Estimated by a model fitted to DFT

MgO [Fm-3m], C migration by the vacancy mechanism, rock-salt, on Mg's site, paired with a vacancy of Mg, charge 0 / ML-predicted HSE06 hybrid DFT / migration barrier: 3.2 eV
wurtzite aluminium nitride [P63mc, #186], germanium atom occupying an aluminum lattice site neighboring an interstitial vanadium atom / ML-predicted HSE06 hybrid DFT / Eb (isolated defects minus complex) for Fermi energy at the valence band edge: -1.59 eV
3C-SiC [F-43m], C on Si's site next to Ta on C's site / estimated HSE06 hybrid DFT / Eb (isolated defects minus complex) for (C_Si-Ta_C)^+ from C_Si^0 + Ta_C^+: 1.7 eV
cassiterite (tin(IV) oxide), (Al_Sn + Fe_i) complex / estimated HSE06 hybrid DFT / Eb (isolated defects minus complex) for neutral defects: 2.94 eV